Estimated by a model fitted to DFT

{"formula": "cubic LaRh2(110) on an orthorhombic Ru2Si(010) substrate", "xc": "ML-predicted r²SCAN+rVV10", "work of separation [J/m²]": 3.73}
{"formula": "CuZn(110)/Li2SiO3(100)", "xc": "ML-predicted r²SCAN+rVV10", "remark": "this method failed a lab check: a work of adhesion's change between two substrates", "work of separation [J/m²]": 0.52}
{"formula": "orthorhombic RuGa2(001) on an orthorhombic SrCaGe(001) substrate", "xc": "ML-predicted r²SCAN+rVV10", "work of separation [J/m²]": 1.83}
{"formula": "tetragonal NbAs(001) on a cubic BaSe(100) substrate", "xc": "ML-predicted r²SCAN+rVV10", "remark": "this method failed a lab check: work of separation", "work of separation [J/m²]": 1.27}